Surrogate-model predictions (not simulated directly)

Calculations on the (101) surface of HgBr2 [Pnma] (from the bulk band edges) with ML-HSE06 hybrid DFT yield an ionization energy of 7.56 eV.

Calculations on the CuCr₂O₇ (100) surface [C2/c, #15] (from the bulk band edges) with ML-r²SCAN+U yield an ionization energy of 8.36 eV.

With ML-r2SCAN meta-GGA, we obtain for the PbGd₂ZrO₇ (121) surface [Imma, #74] (from the bulk band edges) an ionization energy of 6.20 eV.

Calculations on the KRbPrNbO₅ (101) surface [P4/nmm, #129] (from the bulk band edges) with ML-HSE06 hybrid DFT (remark: 4f levels left out) yield an ionization energy of 4.88 eV.